Surrogate-model predictions

{"compound": "4H-SiC", "space_group": "P63mc", "system": "one Pd atom in place of a host Si atom directly beside Ge substituting for Si", "method": "ML-HSE06", "binding energy of the neutral pair [eV]": -0.02}